| formula | space group | case | functional | remark | result |
|---|---|---|---|---|---|
| InGaN (In fraction 0.25)/InGaN (In fraction 0.1875) heterojunction on AlN(0001) | - | - | ML-HSE06 + spin-orbit coupling | this method failed a lab check | hole barrier from the first layer into the second 0.06 eV |
| Ta-Nb-Mo compound TaNb₃Mo₄ | No. 47 | - | ML-r2SCAN meta-GGA | - | bulk modulus 231 GPa |
| Tl2Ca2S3 | C2/m | (311) surface | ML-r2SCAN meta-GGA | - | surface energy 0.30 J/m² |
| Ti(0001)/Pd₂Si(0001) | - | - | ML-r2SCAN+rVV10 | this method failed a lab check | work of separation 4.10 J/m² |
| AgCNH2O2 | I-42d | - | ML-r2SCAN meta-GGA | without LO-TO splitting | highest zone-center phonon frequency 3369 cm⁻¹ |
| DyF₂Gd₂La₂O₈Tb | No. 1 | temp. 300 K | ML-r2SCAN meta-GGA | - | isotopically pure lattice thermal conductivity 2.96 W/(m K) |
| AgYTe₂(100) deposited on cubic GaN(110) | - | - | ML-r2SCAN+rVV10 | this method failed a lab check | work of separation 0.96 J/m² |
| Hf3PaMn4As6N2 | P4/mmm | (101) surface | ML-r2SCAN meta-GGA | - | work function 4.21 eV |
| Ga2Pt3 | Fdd2 | (100) surface | ML-r2SCAN meta-GGA | - | work function 4.83 eV |
| RbNdW2O8 | C2/c | - | ML-r2SCAN meta-GGA | without LO-TO splitting | highest zone-center phonon frequency 934 cm⁻¹ |
| Te3P2IrCl27 | Cmc21 | - | ML-r2SCAN and r2SCAN+rVV10 | - | electronic permittivity 3.57 |
| Li-Rh-In compound Li₃Rh₂In₃ | No. 160 | (112̄0) surface plane | ML-r2SCAN+rVV10 | - | work function 4.03 eV |
| Ta₂C(101̄0)/AlN(0001)B Schottky contact, lattice match 2 | - | - | ML-r2SCAN+rVV10 with HSE06 band edges | this method failed a lab check | electron barrier 1.80 eV |
| Ba₃Ge₂P₈Si₂Sr(110) surface | No. 2 | - | ML-RPBE | - | adsorption energy of C by RPBE 3.57 eV |
| MoGe₂(001) deposited on HgIn(112̄0) | - | - | ML-r2SCAN+rVV10 | this method failed a lab check | work of separation 1.97 J/m² |
| RaThO3 | Pnma | - | ML-DD-r2SCANH with spin-orbit coupling | - | estimated band gap 6.18 eV |